A fitted model's guesses for materials that may not exist (not first-principles results).

compound; symmetry; case; method; remark; result
I4/mmm TiAl3(101) on Pnma Sb2Se3(100); -; -; ML-r2SCAN+rVV10; this method failed a lab check; work of separation 2.0 J/m²
sodium bismuthate(V); No. 148; (0001) facet; ML-r2SCAN meta-GGA; -; ionization potential 6.1 eV
loellingite FeAs₂ (010) covered by trigonal Te (101̄0); -; -; ML-r2SCAN+rVV10 with HSE06 band edges; -; valence offset (film less substrate) 0.9 eV
Cd (0001)–β-silicon nitride-type Si₃N₄ (101̄0) interface; -; -; ML-r2SCAN+rVV10; this method failed a lab check; work of separation 1.3 J/m²
C₈H₁₀F₂O₄Pb₂; No. 14; -; ML-r2SCAN+rVV10; -; estimated band gap 4.2 eV
(Mo,Na)Ox-inserted amorphous SiO₂/HfO₂ (inserted cations: 50% Mo, 50% Na); -; -; ML-r2SCAN meta-GGA; "a learned potential made the glass; this method failed a lab check; the HfO2 is largely crystalline"; threshold shift -1.09 V
potassium magnesium bismuth antimonide (K₂Mg₂BiSb); No. 99; -; ML-r2SCAN+rVV10; -; estimated band gap 1.3 eV
InSiNbO₆; No. 102; -; ML-HSE06 hybrid DFT; -; electronic permittivity 4.4
Mg₂ZrB₆Mo₂Rh₅; No. 191; -; ML-r2SCAN meta-GGA; -; shear modulus 114 GPa
fcc Pt (110) on top of cubic MgTe₂ (110); -; -; ML-r2SCAN+rVV10 with HSE06 band edges; this method failed a lab check; electron barrier 1.0 eV
cesium iron hydride (Cs₂FeH₈); No. 31; -; ML-DFT (PBEsol); -; shear modulus 8 GPa
Sr0.5Pb0.5HfO3/PbHfO3 on NdScO3(001); -; -; an ML model of a dielectric-dependent hybrid with spin–orbit coupling; this method failed a lab check; electron barrier from the first layer into the second -0.8 eV
Ce2PdGa12; P4/nbm; (102) surface; ML-r2SCAN meta-GGA; -; work function 4.1 eV
P6/mmm YCu5(10-10) on Fm-3m MgS(100); -; -; ML-r2SCAN+rVV10; this method failed a lab check; work of separation 1.1 J/m²
Ca₃ZrP₂PtO₁₂; No. 15; -; ML-r2SCAN meta-GGA; -; estimated band gap 2.4 eV
SrCoAsF; P4/nmm; -; ML-r2SCAN meta-GGA; -; shear modulus 46 GPa